Properties predicted by machine learning (not calculations):

## WNdN3 (Pna21, no. 33)
ML-DFT (r2SCAN) results
remark: 4f levels left out
predicted energy gap: 1.29 eV

## NpRbCs2Te2Se6 (P-1, no. 2)
ML-r²SCAN+rVV10 results
predicted energy gap: 0.77 eV

## Y3Al7Ga2As6N6 (P21/c)
ML-DFT (r2SCAN) results
predicted energy gap: 1.21 eV

## Ca4MgGa2 (R-3m)
ML-DFT (r2SCAN) results
predicted energy gap: 0.00 eV

## Sn2Ga3Zn3 (P4/mmm, no. 123)
ML-DFT (r2SCAN) results
predicted energy gap: 0.00 eV

## V11Ta2 (R-3m, no. 166)
ML-DFT (r2SCAN) results
predicted energy gap: 0.00 eV

## Ta2Ca3Se7 (Cm, no. 8)
ML-r²SCAN+U results
predicted energy gap: 0.00 eV

## Pt5Ni5La2 (I4mm, no. 107)
ML-DFT (r2SCAN) results
predicted energy gap: 0.00 eV

## BaYGe2 (P21/m)
ML-DFT (r2SCAN) results
predicted energy gap: 0.00 eV

## Ti3S4F (P63/mmc)
ML-r²SCAN+rVV10 results
predicted energy gap: 0.00 eV

## MgZnS2 (Cmmm)
ML-r²SCAN+rVV10 results
predicted energy gap: 3.13 eV

## CeAgTiZr (P4mm, no. 99)
ML-DFT (r2SCAN) results
predicted energy gap: 0.00 eV

## Yb3Ge8 (Immm, no. 71)
ML-DFT (r2SCAN) results
predicted energy gap: 0.00 eV

## V5Cu2O11 (P-1, no. 2)
ML-r²SCAN+U results
predicted energy gap: 0.09 eV

## Sn2Cu5Sc (P4/mmm, no. 123)
ML-DFT (r2SCAN) results
predicted energy gap: 0.00 eV

## ZrAlZn2 (F-43m)
ML-DFT (r2SCAN) results
predicted energy gap: 0.00 eV